# Approximate values from a learned model for possibly hypothetical materials

## amorphous As21Sn31Se28S20
ML-r2SCAN+rVV10 results
remark: a learned potential made the glass
density ρ: 4.84 g/cm3

## melt-quenched amorphous Ge60S32Te8
ML-r2SCAN+rVV10 results
remark: a learned potential made the glass
density ρ: 4.34 g/cm3

## melt-quenched amorphous La0.77Zr0.23O1.384N0.154
ML-r2SCAN+rVV10 results
remark: a learned potential made the glass
density ρ: 6.03 g/cm3

## melt-quenched amorphous Ge3Se49Te48
ML-r2SCAN+rVV10 results
remark: a learned potential made the glass
density ρ: 5.10 g/cm3

## melt-quenched amorphous Al0.55Si0.45O0.69N0.69
ML-r2SCAN+rVV10 results
remark: a learned potential made the glass
density ρ: 2.99 g/cm3

## a-Fe67Ni20B13
ML-DFT-r2SCAN results
remark: a learned potential made the glass
density ρ: 7.70 g/cm3

## amorphous Sb76Y24 oxynitride with 68% N
ML-r2SCAN+rVV10 results
remark: a learned potential made the glass
density ρ: 5.71 g/cm3

## amorphous Zn69Sn25Al6 oxide
ML-r2SCAN+rVV10 results
remark: a learned potential made the glass
density ρ: 5.83 g/cm3

## a-Fe71Y21Si8
ML-DFT-r2SCAN results
remark: a learned potential made the glass
density ρ: 6.28 g/cm3

## melt-quenched amorphous 40.8Al2O3-47.9ZrO2-11.3BaO (mol%)
ML-r2SCAN+rVV10 results
remark: a learned potential made the glass
density ρ: 4.26 g/cm3

## melt-quenched amorphous 50.8Al2O3-36.1HfO2-13.1Y2O3 (mol%)
ML-r2SCAN+rVV10 results
remark: a learned potential made the glass
density ρ: 5.21 g/cm3

## amorphous Ti54Ni27La19 oxide
ML-r2SCAN+rVV10 results
remark: a learned potential made the glass
density ρ: 4.90 g/cm3

## amorphous Ge21Si13S66
ML-r2SCAN+rVV10 results
remark: a learned potential made the glass
density ρ: 2.37 g/cm3

## melt-quenched amorphous 81.9WO3-6.4Nb2O5-11.7ZnO (mol%)
ML-r2SCAN+rVV10 results
remark: a learned potential made the glass
density ρ: 5.24 g/cm3

## amorphous Ge17S44Te39
ML-r2SCAN+rVV10 results
remark: a learned potential made the glass
density ρ: 4.08 g/cm3

## melt-quenched amorphous Ta20Se70S10
ML-r2SCAN+rVV10 results
remark: a learned potential made the glass
density ρ: 5.56 g/cm3